Output of a DFT surrogate for known or invented materials

Ta3Ti2Sb2C2 (space group P63mc) / ML-r2SCAN / interband ε2 (1.25 eV): 33
monoclinic Bi6Cu2O13 (space group C2/m) / ML-r²SCAN+U / interband ε2 (1.25 eV): 3.8
AlTeS4 (space group C2/m) / ML-r²SCAN+rVV10 / interband ε2 (1.25 eV): 2.2
Ti3Nb4MoC8 (space group P-4m2) / ML-r2SCAN / interband ε2 (1.25 eV): 19
tetragonal Ni22Ga4Nb3Ge3 (space group P-42m) / ML-r2SCAN / interband ε2 (1.25 eV): 55
Sm5Si2Te2 (space group Cmce) / ML-r2SCAN / interband ε2 (1.25 eV): 14
hexagonal GaSnZr4F2 (space group P-6m2) / ML-r2SCAN / interband ε2 (1.25 eV): 26
cubic ZnCuRhNi (space group F-43m) / ML-r2SCAN / interband ε2 (1.25 eV): 30
monoclinic ZnGeIrPdRh3 (space group Cm) / ML-r2SCAN / interband ε2 (1.25 eV): 48
tetragonal GaFeSr2O6 (space group P4/mmm) / ML-r²SCAN+U / interband ε2 (1.25 eV): 4.2
hexagonal Al6CrZr (space group P-6m2) / ML-r2SCAN / interband ε2 (1.25 eV): 33
orthorhombic W2Co20Ti9Zr3 (space group Cmcm) / ML-r2SCAN / interband ε2 (1.25 eV): 36
Ba2Pd4AlMg3 (space group P-4m2) / ML-r2SCAN / interband ε2 (1.25 eV): 26
trigonal Au6Al7Ca12Ba3 (space group P3) / ML-r2SCAN / interband ε2 (1.25 eV): 26
cubic FeCa2 (space group Fm-3m) / ML-r2SCAN / interband ε2 (1.25 eV): 20
BaV2GaGe (space group P4/nmm) / ML-r2SCAN / interband ε2 (1.25 eV): 20
hexagonal Pd38Cu10Cr3 (space group P-6m2) / ML-r2SCAN / interband ε2 (1.25 eV): 34
Sr2CaSb3Pt2 (space group P42/mcm) / ML-r2SCAN / interband ε2 (1.25 eV): 13
orthorhombic Pd3NiLa3 (space group Imm2) / ML-r2SCAN / interband ε2 (1.25 eV): 23
YAg2Al3 (space group P6/mmm) / ML-r2SCAN / interband ε2 (1.25 eV): 26
tetragonal Al3Rh4Ca (space group P4/mmm) / ML-r2SCAN / interband ε2 (1.25 eV): 25
cubic In4Ir4Ba3 (space group I-43m) / ML-r2SCAN / interband ε2 (1.25 eV): 20
orthorhombic AgRu5Cu6 (space group Immm) / ML-r2SCAN / interband ε2 (1.25 eV): 57
CaPdAgHf2 (space group P4/nmm) / ML-r2SCAN / interband ε2 (1.25 eV): 23
orthorhombic GaZrSb (space group Fdd2) / ML-r2SCAN / interband ε2 (1.25 eV): 25
Mg3Zr2Pt2 (space group R-3m) / ML-r2SCAN / interband ε2 (1.25 eV): 25
CsCl-type AuSc / ML-r2SCAN / interband ε2 (1.25 eV): 7
tetragonal Rh4Ag3Si (space group P4/mmm) / ML-r2SCAN / interband ε2 (1.25 eV): 25
tetragonal CuPd5V2 (space group P4/mmm) / ML-r2SCAN / interband ε2 (1.25 eV): 41
tetragonal Mn6CuCa (space group P4/mmm) / ML-r2SCAN / interband ε2 (1.25 eV): 24
monoclinic Pt10GaAl3Th3 (space group C2) / ML-r2SCAN / interband ε2 (1.25 eV): 30
monoclinic Pd2Au3Y2 (space group C2/m) / ML-r2SCAN / interband ε2 (1.25 eV): 24